Estimates from a network trained on simulations (not simulated directly).

Crystal & Symmetry & Method & Resistivity at 300 K [μΩ cm] \\
\hline
NbSe3 & Cmcm & ML-PBEsol + spin-orbit coupling & 61 \\